Boron replacing phosphorus (BP) in Cu2Zn4Sr4As3P3 [P63/mmc] was studied in ML-DD-RSH-CAM (remark: further charges may be stable), where its transition level ε(-1/0) measured from the VBM equals 0.02 eV. Within ML-r2SCAN with HSE06 band edges, Ba vacancy in BaMn2As2 [Pnma] (remark: further charges may be stable) is found to have a transition level ε(-1/0) measured from the VBM of 0.06 eV. Within ML-r2SCAN with HSE06 band edges, iron replacing molybdenum (FeMo) in MoSiO5 [P21] (remark: further charges may be stable) is found to have a transition level ε(-1/0) measured from the VBM of 1.73 eV. Na vacancy in AcNaS2 [P212121] was studied in ML-HSE06 hybrid DFT (remark: further charges may be stable), where its transition level ε(-1/0) measured from the VBM equals 0.48 eV. Within ML-DD-RSH-CAM, the oxygen self-interstitial (O_i) in Rh6Nb6Mg7O31 [P-1] (remark: further charges may be stable) is found to have a transition level ε(-1/0) measured from the VBM of 2.37 eV. Iron replacing cadmium (FeCd) in Cd3SeS2 [Fdd2] was studied in ML-r2SCAN+rVV10 with HSE06 band edges (remark: further charges may be stable), where its transition level ε(-1/0) measured from the VBM equals 2.40 eV. Within ML-r2SCAN with HSE06 band edges, magnesium replacing aluminum (MgAl) in Al2O3 [C2/m] (remark: further charges may be stable) is found to have a transition level ε(-1/0) measured from the VBM of 1.35 eV. Nitrogen replacing oxygen (NO) in SnSrTeO6 [P312] was studied in ML-DD-RSH-CAM (remark: further charges may be stable), where its transition level ε(-1/0) measured from the VBM equals 4.69 eV.